Machine-learning estimates for possibly hypothetical materials (not simulated directly):

[ML-r²SCAN+rVV10 with HSE06 band edges] GeS (space group Pnma, orthorhombic), Ga_Ge center (remark: further charges may be stable): ε(-1/0) − Ev = 0.60 eV
[ML-r²SCAN+rVV10] Na2GeS3 (11-1) (space group Cc, monoclinic): surface formation energy = 0.39 J m⁻²
[ML-DFT (r2SCAN)] Zr21Sc5In5Bi39Pb2 (space group P1): ΔHf = -0.48 eV atom⁻¹
[ML-DFT (r2SCAN)] Fe2Y6Ge (011) (space group Immm, orthorhombic): electron work function = 3.21 eV
[ML-r²SCAN+rVV10 with HSE06 band edges] Pt3Sn(111) contact to 1L-GaTe (remark: this method failed a lab check): n-type Schottky barrier height = 0.75 eV
[ML-DFT (r2SCAN)] Ga9Cu4Sr (space group I4/mcm, tetragonal): plasma frequency = 4.28 eV
[ML-DFT (r2SCAN)] Nb2Bi4O11 (space group P-1, triclinic): high-frequency dielectric constant = 5.94
[ML-hybrid DFT (HSE06)] MnAg4S4 (space group I-42m, tetragonal): estimated VBM–CBM gap = 0.00 eV
[ML-r²SCAN with HSE06 band edges] yttrium gallium garnet (Ga5Y3O12), Pd_Ga center (remark: further charges may be stable): ε(-1/0) − Ev = 3.87 eV
[ML-HSE06 with spin–orbit coupling] In0.5625Al0.4375As/Hg0.4375Zn0.5625S0.4375Se0.4375Te0.125 on GaSb(110) (remark: this method failed a lab check): valence band offset ΔEv (positive if lower in Hg0.4375Zn0.5625S0.4375Se0.4375Te0.125) = 0.27 eV
[ML-r²SCAN with HSE06 band edges] MgSrP3O2N5 (space group P21/c, monoclinic), Sc_Mg center (remark: further charges may be stable): ε(0/+1) − Ev = 4.35 eV
[ML-r²SCAN with HSE06 band edges] Ni3Sb on GaAs(110) (remark: this method failed a lab check): n-type Schottky barrier height = 0.63 eV
[ML-DFT (r2SCAN)] SrCO3 (space group Pnma, orthorhombic), C/O site exchange, charge: 0: defect formation energy E_form of a closely spaced antisite pair = 10.00 eV
[ML-hybrid DFT (HSE06)] ordered SrHf0.1875Zr0.0625Ti0.75O3 (space group I4mm, tetragonal): estimated VBM–CBM gap = 3.59 eV
[ML-r²SCAN+rVV10 with HSE06 band edges] F-43m InSb(110) on Cc Cu2SiS3(010): valence band offset ΔEv (positive if lower in Cu2SiS3) = 0.76 eV
[ML-DFT (r2SCAN)] BiAsO4 (space group P3121, trigonal), neutral V_O center, O-rich limit: E_f = 2.27 eV
[ML-r²SCAN with HSE06's shift] Lu57Se43 glass (remark: a learned potential made the glass; this method failed a lab check): estimated optical gap E_opt from Tauc extrapolation = 2.59 eV
[ML-r²SCAN+rVV10] 21.1Ga2O3–19.7In2O3–38SnO2–21.1ZnO glass (mol%) (remark: a learned potential made the glass): elastic modulus = 115 GPa
[ML-r²SCAN and HSE06] Cu2MgAs2O8 (space group P1, triclinic): high-frequency dielectric constant = 3.31
[ML-DFT (r2SCAN)] Ga2AsP(001)–Sc3RuC4 interface: energy per unit interface area = -0.31 J m⁻²
[ML-r²SCAN+rVV10 with HSE06 band edges] Pd(110) contact to 1L-SnS (remark: this method failed a lab check): n-type Schottky barrier height = 0.95 eV
[ML-hybrid DFT (HSE06)] As67Te33 glass (remark: a learned potential made the glass): estimated energy gap excluding band tails = 1.42 eV
[ML-r²SCAN+rVV10] 64ZnO–32TeO2–4ZrO2 glass (mol%) (remark: a learned potential made the glass): ρ = 5.57 g cm⁻³
[ML-DFT (r2SCAN)] InPdRh2 (space group Cm, monoclinic): plasma frequency = 4.10 eV